Surrogate-model predictions

P3̄m1 Ni₂In₃ (011̄1) grown on P6₃/mmc Sr (101̄0) / estimated r2SCAN+rVV10 / ideal work of separation: 1.7 J m⁻²
Pnnm RuSb₂ (110) grown on P6₂22 CrSi₂ (101̄0) / estimated r2SCAN+rVV10 / ideal work of separation: 2.5 J m⁻²
Pnnm NiSb₂ (010) grown on Immm Na₂PtO₂ (010) / estimated r2SCAN+rVV10 (remark: this method failed a lab check: work of separation) / ideal work of separation: 0.8 J m⁻²
P4/mmm NbIr (110) grown on Fm3̄m GeTe (110) / estimated r2SCAN+rVV10 (remark: this method failed a lab check: work of separation) / ideal work of separation: 2.8 J m⁻²
Pm3̄m FeNi₃ (100) grown on Pm3̄m HfRu (100) / estimated r2SCAN+rVV10 / ideal work of separation: 4.7 J m⁻²
Fm-3m ThGe(100) on Pm-3m TbMg(100) / estimated r2SCAN+rVV10 / ideal work of separation: 2.1 J m⁻²
Pm3̄m NdZn (100) grown on I4/mmm TiAl₃ (001) / estimated r2SCAN+rVV10 / ideal work of separation: 3.2 J m⁻²
Cmcm Nb₂B₃ (010) grown on I4/mmm CaO₂ (001) / estimated r2SCAN+rVV10 (remark: this method failed a lab check: work of separation) / ideal work of separation: 6.5 J m⁻²
Rh (111)/Si-ended CoSi (111) interface / estimated r2SCAN+rVV10 (remark: this method has passed no lab check, and failed one on pairs that react) / ideal work of separation: 4.3 J m⁻²
Pm3̄m TbZn (100) grown on R3̄m Pt₂Te₃ (0001) / estimated r2SCAN+rVV10 / ideal work of separation: 2.1 J m⁻²
P6₃/mmc AgAlO₂ (101̄0) grown on F4̄3m BeTe (110) / estimated r2SCAN+rVV10 / ideal work of separation: 0.7 J m⁻²
I4/m Ga₂Te₅ (121) grown on Pbca PdSe₂ (001) / estimated r2SCAN+rVV10 / ideal work of separation: 0.3 J m⁻²
Fm-3m LuS(100) on Im-3m Li(100) / estimated r2SCAN+rVV10 / ideal work of separation: 0.9 J m⁻²
R3̄m B₁₃C₂ (011̄5) grown on R3̄m CsICl₂ (011̄2) / estimated r2SCAN+rVV10 (remark: this method failed a lab check: work of separation) / ideal work of separation: 0.9 J m⁻²
Pnma SrZnO₂ (101) grown on R3̄m CuInO₂ (011̄2) / estimated r2SCAN+rVV10 / ideal work of separation: 1.5 J m⁻²
Fm3̄m ScAs (100) grown on P2₁/c La₂Si₂O₇ (011) / estimated r2SCAN+rVV10 (remark: this method failed a lab check: work of separation) / ideal work of separation: 0.9 J m⁻²
Pnma Ir₂Si (010) grown on Ama2 Sr₂SnS₄ (100) / estimated r2SCAN+rVV10 (remark: this method failed a lab check: work of separation) / ideal work of separation: 0.9 J m⁻²
Cmcm YSi (010) grown on Pm3̄m NbO (110) / estimated r2SCAN+rVV10 / ideal work of separation: 2 J m⁻²
P6/mmm ScB2(11-20) on P4/mmm FePt(001) / estimated r2SCAN+rVV10 / ideal work of separation: 4.2 J m⁻²
Fm3̄m NiSi₂ (110) grown on F4̄3m SiC (110) / estimated r2SCAN+rVV10 (remark: this method failed a lab check: work of separation) / ideal work of separation: 2.5 J m⁻²
La(001) on LiNbO3(11−20) (lithium niobate structure) / estimated r2SCAN+rVV10 (remark: this method failed a lab check: a work of adhesion's change between two substrates) / ideal work of separation: 1.8 J m⁻²
Pnnm FeSe₂ (010) grown on P3₁21 AlPO₄ (101̄0) / estimated r2SCAN+rVV10 / ideal work of separation: 0.7 J m⁻²
Pt(111) on GaN(10−10) (wurtzite structure) / estimated r2SCAN+rVV10 (remark: this method failed its lab check) / ideal work of separation: 2.4 J m⁻²
Im3̄m Cs (111) grown on R3̄c Ga₂O₃ (0001) / estimated r2SCAN+rVV10 (remark: this method failed a lab check: work of separation) / ideal work of separation: 1.4 J m⁻²
P3121 IrGe4(10-10) on P63/mmc Mg(10-10) / estimated r2SCAN+rVV10 / ideal work of separation: 1.7 J m⁻²
Imm2 Cu₂SnTe₃ (101) grown on Pmn2₁ Cu₃PSe₄ (010) / estimated r2SCAN+rVV10 (remark: this method failed a lab check: work of separation) / ideal work of separation: 0.6 J m⁻²
P6₃/mmc NiSb (101̄0) grown on Pm3̄m PaIr₃ (111) / estimated r2SCAN+rVV10 / ideal work of separation: 2.5 J m⁻²
Fm3̄m Cu (110) grown on I4/mmm Gd₂BiO₂ (101) / estimated r2SCAN+rVV10 / ideal work of separation: 1.6 J m⁻²
I4/mmm MoSi₂ (110) grown on Fm3̄m PbTe (111) / estimated r2SCAN+rVV10 (remark: this method failed a lab check: work of separation) / ideal work of separation: 1.1 J m⁻²
P6₃/mmc ZrNi₃ (101̄1) grown on I4₁/a CaMoO₄ (101) / estimated r2SCAN+rVV10 (remark: this method failed a lab check: work of separation) / ideal work of separation: 2 J m⁻²
Fm3̄m TiN (100) grown on P6₃/mmc Zr₂InN (0001) / estimated r2SCAN+rVV10 / ideal work of separation: 3 J m⁻²
Cmcm YSi (111) grown on Pnma Cr₃C₂ (100) / estimated r2SCAN+rVV10 / ideal work of separation: 3.2 J m⁻²